Estimated by a model fitted to DFT

When Nb(110) (Im-3m) grown on PtGe2(101) (Pnnm) is calculated with ML-r2SCAN+rVV10, the W_sep is 3.58 J m⁻².
We ran ML-r2SCAN+rVV10 on CrO2(101) (P42/mnm) grown on RbLuSe2(10-11) (R-3m) (remark: this method failed a lab check: work of separation) and found that its W_sep is 0.62 J m⁻².
We ran ML-r2SCAN+rVV10 on I41md NbAs(001) on P-421m BaS3(100) (remark: this method failed a lab check: work of separation) and found that its W_sep is 3.14 J m⁻².
We ran ML-r2SCAN+rVV10 on FeAs2(010) (Pnnm) grown on NaMgF3(010) (Pnma) and found that its W_sep is 0.46 J m⁻².